Estimated by a model fitted to DFT

rock-salt SrPo(100) covered by cubic Li₂S(110) | estimated r2SCAN+rVV10 | work per unit area to separate the interface into two free surfaces: 0.35 J/m^2